## In$_{0.0625}$Al$_{0.3125}$Ga$_{0.625}$P/Cd$_{0.3125}$Mg$_{0.6875}$S$_{0.9375}$Se$_{0.0625}$ interface, pseudomorphic on GaAs(001)
ML-HSE06 + spin-orbit coupling results
remark: this method failed a lab check
conduction-band edge of the second layer above that of the first layer: -0.03 eV

## AlSb/Si$_{0.125}$Ge$_{0.75}$Sn$_{0.125}$ interface, pseudomorphic on GaAs(110)
ML-HSE06 + spin-orbit coupling results
remark: this method failed a lab check
conduction-band edge of the second layer above that of the first layer: 0.17 eV

## In$_{0.375}$Ga$_{0.625}$As$_{0.8125}$P$_{0.1875}$/ZnSe$_{0.75}$S$_{0.25}$ interface, pseudomorphic on GaAs(001)
ML-HSE06 + spin-orbit coupling results
remark: this method failed a lab check
conduction-band edge of the second layer above that of the first layer: 0.37 eV

## Cd$_{0.5}$Zn$_{0.5}$Se/In$_{0.5625}$Al$_{0.4375}$As$_{0.75}$Sb$_{0.25}$ interface, pseudomorphic on InP(001)
ML-HSE06 + spin-orbit coupling results
remark: this method failed a lab check
conduction-band edge of the second layer above that of the first layer: 0.28 eV

## AlP/AlP$_{0.0625}$As$_{0.9375}$ interface, pseudomorphic on AlAs(110)
ML-HSE06 + spin-orbit coupling results
remark: this method failed a lab check
conduction-band edge of the second layer above that of the first layer: 0.33 eV

## In$_{0.125}$Ga$_{0.875}$As$_{0.1875}$Sb$_{0.8125}$/Mg$_{0.3125}$Hg$_{0.6875}$Se interface, pseudomorphic on GaAs(001)
ML-HSE06 + spin-orbit coupling results
remark: this method failed a lab check
conduction-band edge of the second layer above that of the first layer: -0.94 eV

## InP0.4375Sb0.5625/GaAs0.0625Sb0.9375 on InAs(001)
ML-HSE06 + spin-orbit coupling results
remark: this method failed a lab check
conduction-band edge of the second layer above that of the first layer: 0.32 eV

## Ga$_{0.5}$Al$_{0.5}$As/Al$_{0.25}$Ga$_{0.75}$As$_{0.25}$P$_{0.75}$ interface, pseudomorphic on GaAs(001)
ML-HSE06 + spin-orbit coupling results
remark: this method failed a lab check
conduction-band edge of the second layer above that of the first layer: -0.27 eV

## Ga$_{0.5625}$In$_{0.4375}$As/In$_{0.375}$Al$_{0.125}$Ga$_{0.5}$As interface, pseudomorphic on In$_{0.25}$Al$_{0.75}$As(001)
ML-HSE06 + spin-orbit coupling results
remark: this method failed a lab check
conduction-band edge of the second layer above that of the first layer: 0.17 eV

## Zn0.6875Cd0.3125Se/Al0.375Ga0.625As0.6875P0.3125 on InP(001)
ML-HSE06 + spin-orbit coupling results
remark: this method failed a lab check
conduction-band edge of the second layer above that of the first layer: 0.35 eV

## AlSb$_{0.625}$As$_{0.375}$/In$_{0.3125}$Al$_{0.5625}$Ga$_{0.125}$Sb interface, pseudomorphic on GaAs(001)
ML-HSE06 + spin-orbit coupling results
remark: this method failed a lab check
conduction-band edge of the second layer above that of the first layer: -0.02 eV

## In$_{0.1875}$Al$_{0.0625}$Ga$_{0.75}$As/In$_{0.4375}$Al$_{0.5}$Ga$_{0.0625}$P interface, pseudomorphic on AlAs(001)
ML-HSE06 + spin-orbit coupling results
remark: this method failed a lab check
conduction-band edge of the second layer above that of the first layer: 0.26 eV